Estimates for ideal, clean interfaces

{"formula": "tetragonal MnPt(001) grown on hexagonal CaIn₂P₂(0001)", "xc": "estimated r2SCAN+rVV10", "remark": "this method failed a lab check: work of separation", "interface separation energy [J/m²]": 2.28}
{"formula": "R-3m PtCoO2(01-12) on Pm-3n Nb3Au(111)", "xc": "estimated r2SCAN+rVV10", "interface separation energy [J/m²]": 3.6}
{"formula": "rhombohedral MgPSe₃(0001) grown on rhombohedral AgScO₂(0001)", "xc": "estimated r2SCAN+rVV10", "interface separation energy [J/m²]": 0.84}
{"formula": "tetragonal PrOBr(001) grown on rhombohedral RbDyO₂(0001)", "xc": "estimated r2SCAN+rVV10", "interface separation energy [J/m²]": 0.19}
{"formula": "tetragonal BPO₄(100) grown on cubic Mg₂Ge(110)", "xc": "estimated r2SCAN+rVV10", "interface separation energy [J/m²]": 1}
{"formula": "cubic BaZrO₃(100) grown on hexagonal BN(0001)", "xc": "estimated r2SCAN+rVV10", "interface separation energy [J/m²]": 0.49}
{"formula": "cubic ZrMo₂(110) grown on hexagonal YGa₂(0001)", "xc": "estimated r2SCAN+rVV10", "interface separation energy [J/m²]": 3.5}
{"formula": "trigonal SiTe₂(101̄0) grown on rhombohedral PtTe(0001)", "xc": "estimated r2SCAN+rVV10", "interface separation energy [J/m²]": 0.33}
{"formula": "rhombohedral KBiS₂(101̄4) grown on rhombohedral ZnPtF₆(011̄2)", "xc": "estimated r2SCAN+rVV10", "interface separation energy [J/m²]": 0.58}
{"formula": "tetragonal TaAs(001) grown on cubic FeS₂(100)", "xc": "estimated r2SCAN+rVV10", "remark": "this method failed a lab check: work of separation", "interface separation energy [J/m²]": 3.24}
{"formula": "cubic Bi₂Ru₂O₇(110) grown on cubic BaSnO₃(110)", "xc": "estimated r2SCAN+rVV10", "remark": "this method failed a lab check: work of separation", "interface separation energy [J/m²]": 2.13}
{"formula": "Pm-3m TiRe(110) on P63/mmc Re(10-10)", "xc": "estimated r2SCAN+rVV10", "interface separation energy [J/m²]": 5.89}
{"formula": "cubic HoRh(111) grown on rhombohedral PdCoO₂(0001)", "xc": "estimated r2SCAN+rVV10", "interface separation energy [J/m²]": 4.57}
{"formula": "tetragonal TaO₂(100) grown on rhombohedral Sr₃V₂O₈(0001)", "xc": "estimated r2SCAN+rVV10", "remark": "this method failed a lab check: work of separation", "interface separation energy [J/m²]": 0.72}
{"formula": "hexagonal La₁₀Si₈O₃(101̄0) grown on cubic ZnTe(110)", "xc": "estimated r2SCAN+rVV10", "remark": "this method failed a lab check: work of separation", "interface separation energy [J/m²]": 0.91}
{"formula": "tetragonal CuAlTe₂(103) grown on orthorhombic InS(101)", "xc": "estimated r2SCAN+rVV10", "interface separation energy [J/m²]": 0.38}
{"formula": "tetragonal NbTe₄(100) grown on rhombohedral MgCN₂(011̄2)", "xc": "estimated r2SCAN+rVV10", "remark": "this method failed a lab check: work of separation", "interface separation energy [J/m²]": 0.27}
{"formula": "cubic TaIr₃(111) grown on cubic LaH₂(111)", "xc": "estimated r2SCAN+rVV10", "interface separation energy [J/m²]": 2.98}
{"formula": "orthorhombic ZrGe₂(021) grown on monoclinic Ti₈Se₃(001)", "xc": "estimated r2SCAN+rVV10", "interface separation energy [J/m²]": 2.53}
{"formula": "hexagonal MoP(101̄0) grown on rhombohedral BaSnF₆(112̄0)", "xc": "estimated r2SCAN+rVV10", "remark": "this method failed a lab check: work of separation", "interface separation energy [J/m²]": 0.3}
{"formula": "tetragonal WB(001) grown on cubic Cu(100)", "xc": "estimated r2SCAN+rVV10", "interface separation energy [J/m²]": 3.95}
{"formula": "Pt(111)/W-terminated W₂B(001) (CuAl2 structure)", "xc": "estimated r2SCAN+rVV10", "remark": "this method has passed no lab check, and failed one on pairs that react", "work of interfacial separation per unit area [J/m²]": 6.25}
{"formula": "Im-3m W(100) on F-43m GaAs(110)", "xc": "estimated r2SCAN+rVV10", "remark": "this method failed a lab check: work of separation", "interface separation energy [J/m²]": 3.01}
{"formula": "cubic ZrIr₃(110) grown on orthorhombic AlGaN₂(100) [wurtzite (11-20)]", "xc": "estimated r2SCAN+rVV10", "remark": "this method failed a lab check: work of separation", "interface separation energy [J/m²]": 2.76}
{"formula": "tetragonal In(101) grown on tetragonal Gd₂BiO₂(001)", "xc": "estimated r2SCAN+rVV10", "interface separation energy [J/m²]": 1.71}
{"formula": "Fm-3m CdF2(110) on R-3 ZnPdF6(0001)", "xc": "estimated r2SCAN+rVV10", "interface separation energy [J/m²]": 0.43}
{"formula": "cubic PbSe(110) grown on monoclinic Ga₂Se₃(010)", "xc": "estimated r2SCAN+rVV10", "interface separation energy [J/m²]": 0.57}
{"formula": "monoclinic As₂S₃(010) grown on tetragonal AgInS₂(110)", "xc": "estimated r2SCAN+rVV10", "interface separation energy [J/m²]": 0.33}
{"formula": "cubic Ni(111) grown on monoclinic BiO₂(111̄)", "xc": "estimated r2SCAN+rVV10", "remark": "this method failed a lab check: work of separation", "interface separation energy [J/m²]": 2.31}
{"formula": "cubic HoHg(100) grown on cubic MgS(100)", "xc": "estimated r2SCAN+rVV10", "remark": "this method failed a lab check: work of separation", "interface separation energy [J/m²]": 1.58}
{"formula": "cubic RuAl(111) grown on orthorhombic PbBr₂(001)", "xc": "estimated r2SCAN+rVV10", "remark": "this method failed a lab check: work of separation", "interface separation energy [J/m²]": 1.39}
{"formula": "hexagonal TaSi₂(101̄1) grown on hexagonal MoC(101̄0)", "xc": "estimated r2SCAN+rVV10", "interface separation energy [J/m²]": 4.36}